Calculated results with some random noise added

Q: What does approximate HSE06 give for the N_O-V_Ga pair in beta-Ga2O3 (remark: N_O–v_Ga can rearrange into a lower defect; v_Ga(+1) can rearrange into a lower defect; the host may rearrange around v_Ga(+1); v_Ga can rearrange into a lower defect)?
A: The fixed-charge binding energy for N_O(+3) + v_Ga(+1) → N_O–v_Ga(+4) is 6.79 eV.

Task: estimate the approximate HSE06 result for Be on Al's site next to a vacancy of N in wurtzite AlN.
Answer: binding energy (positive if they attract) (between neutral defects) 4.45 eV

Q: What does approximate HSE06 give for a nearest-neighbor pair of Te substituting for As and Se substituting for As in zinc-blende GaAs (F-43m)?
A: The binding energy (positive if they attract) (Fermi level at the conduction band's bottom) is 0.26 eV.

Q: What does approximate HSE06 give for substitutional Sn on the Zn sublattice paired with a missing Zn atom in wurtzite ZnO?
A: The binding energy of the pair in charge state +1 is 1.76 eV.

Task: estimate the approximate r2SCAN result for Mn_i [+2] in SiC (4H, unpaired electrons: 5).
Answer: activation energy for migration (within the (0 0 1) plane) 2.05 eV

Q: What does approximate HSE06 give for F on S's site next to W on Mo's site in bulk 2H-MoS2?
A: The energy released by the reaction F_S(0) + W_Mo(0) → F_S–W_Mo(0) is -0.34 eV.

Task: estimate the approximate HSE06 result for Hf on La's site next to Si on La's site in hexagonal La2O3 (P-3m1) (remark: the host may rearrange around Hf_La–Si_La(0)).
Answer: +2/0 level, VBM-referenced 4.69 eV

Q: What does approximate HSE06 give for a complex of a Cl atom occupying a Se site and the W vacancy in 2H-WSe2?
A: The complex binding energy, Cl_Se(+1) + v_W(-2) → Cl_Se–v_W(-1) is 2.38 eV.

Q: What does approximate HSE06 give for substitutional Lu on the Hf site paired with Li at an interstitial site at nearest-neighbour distance in monoclinic HfO2?
A: The E_B (neutral) is 4.8 eV.

Q: What does approximate HSE06 give for the B_Ga-Ge_Ga pair in wurtzite GaN (P63mc)?
A: The binding energy (positive if they attract) (Fermi level at mid-gap) is 0.22 eV.

Task: estimate the approximate HSE06 result for Be on the In sublattice directly beside Mg at a site normally held by In in ZB InP.
Answer: binding energy (positive if they attract) (between neutral defects) 0.31 eV

Q: What does approximate HSE06 give for Ge in place of one C atom next to P on the C site in diamond (C)?
A: The binding energy (positive if they attract) (Ge_C(0) + P_C(+1) → Ge_C–P_C(+1)) is -1.63 eV.

Q: What does approximate HSE06 give for an O vacancy beside Al in place of one Si atom in zircon, ZrSiO4?
A: The fixed-charge binding energy (q = -1) is -0.57 eV.

Task: estimate the approximate HSE06 result for Ti on Hf's site next to Y on Hf's site in Hf0.5Zr0.5O2 in hafnia's polar orthorhombic form, with Hf and Zr in alternate (001) planes.
Answer: energy lowering upon pairing, Ti_Hf(-1) + Y_Hf(-1) → Ti_Hf–Y_Hf(-2) -0.21 eV

Task: estimate the approximate HSE06 result for a complex of substitutional F on the O sublattice and a Hf atom occupying an Al site in sapphire (Al2O3).
Answer: binding energy (positive if they attract) (F_O(+1) + Hf_Al(+1) → F_O–Hf_Al(+2)) -0.88 eV

Task: estimate the approximate HSE06 result for Ti at a site normally held by Zr paired with the O interstitial at nearest-neighbour distance in monoclinic ZrO2 (P21/c).
Answer: binding energy (positive if they attract) (Ti_Zr(0) + O_i(+2) → Ti_Zr–O_i(+2)) 0.52 eV

Task: estimate the approximate r2SCAN result for the La interstitial with charge +3 in ZnTe (zinc-blende) (remark: The r2SCAN search in the smaller supercell gave a path whose top lies 0.3 eV above this path's highest saddle in that same cell).
Answer: long-range migration barrier (in all three dimensions) 0.66 eV

Task: estimate the approximate HSE06 result for the La_Hf-N_O complex in HfSiO4 (I41/amd) (remark: La_Hf–N_O(+1) has rearranged away from the named sites; the host may rearrange around La_Hf–N_O(+1)).
Answer: transition level above valence band (+1/0) 1.69 eV

Task: estimate the approximate HSE06 result for a nearest-neighbor pair of a H atom at an interstitial site and a vacant O site in rutile GeO2 (remark: the atom fills the vacancy).
Answer: binding energy (positive if they attract) (between neutral defects) 1.34 eV

Task: estimate the approximate HSE06 result for a Si atom at an interstitial site beside substitutional Bi on the Si sublattice in diamond cubic Si (Fd-3m).
Answer: binding energy (positive if they attract) (Bi_Si(0) + Si_i(-1) → Bi_Si–Si_i(-1)) 0.9 eV

Task: estimate the approximate r2SCAN result for Pt(i)^0 in In0.5Ga0.5As, with In and Ga in alternate (001) planes (the real alloy is mostly random).
Answer: hopping barrier for long-range diffusion (in all three dimensions) 0.77 eV

Q: What does approximate HSE06 give for Hf on Y's site next to interstitial H in bixbyite Y2O3?
A: The energy lowering upon pairing, Hf_Y(+1) + H_i(+1) → Hf_Y–H_i(+2) is -0.26 eV.

Q: What does approximate HSE06 give for a nearest-neighbor pair of the O vacancy and Si replacing a Sc atom in bixbyite Sc2O3?
A: The E(-1/-3) − E_VBM is 5.43 eV.

Task: estimate the approximate HSE06 result for interstitial Cu diffusion in SiGe (F-43m) (ordered zinc-blende, charge +1) (remark: The lowest form's or the saddle's largest moves, in the smaller cell and then in HSE06, add up to over 0.8 Å, so HSE06's value is less sure).
Answer: long-range migration barrier (in all three dimensions) 0.34 eV

Task: estimate the approximate HSE06 result for the nearest-neighbour configuration of an empty La lattice site and the Sr_La substitutional defect in rhombohedral LaAlO3.
Answer: binding energy (positive if they attract) (Fermi level at mid-gap) -0.45 eV

Q: What does approximate HSE06 give for C on N's site next to N on O's site in orthorhombic Si2N2O?
A: The neutral complex dissociation energy is 0.14 eV.

Q: What does approximate HSE06 give for the first-neighbour pair formed by the Si_B substitutional defect and S occupying one N site in cubic BN?
A: The Fermi-level-dependent binding energy at mid-gap is -2.07 eV.

Q: What does approximate HSE06 give for the H interstitial next to the Te_Sb substitutional defect in zinc-blende GaSb (F-43m) (remark: the host may rearrange around Te_Sb–H_i(0); at or just beyond a band edge in HSE06)?
A: The depth of the +2/0 level below the CBM is 0.47 eV.

Task: estimate the approximate HSE06 result for the germanium vacancy beside substitutional arsenic on the germanium sublattice in diamond-cubic Ge (Fd-3m).
Answer: charge-neutral pair binding energy 2.11 eV

Task: estimate the approximate HSE06 result for a nearest-neighbor pair of a missing calcium atom and the calcium vacancy in alpha-CaF2 (remark: v_Ca–v_Ca(-4) may not be converged).
Answer: defect-pair binding energy for v_Ca(-2) + v_Ca(-2) → v_Ca–v_Ca(-4) -2.36 eV

Q: What does approximate HSE06 give for the B_Mg substitutional defect and the Sc-on-Mg substitution on neighbouring sites in rock-salt MgO?
A: The depth of the +1/0 level below the CBM is 1.39 eV.

Q: What does approximate HSE06 give for a complex of magnesium replacing a silicon atom and substitutional magnesium on the silicon sublattice in beta-Si3N4 (P63/m) (remark: the host may rearrange around Mg_Si–Mg_Si(-1))?
A: The transition level above valence band (-1/-2) is 1.62 eV.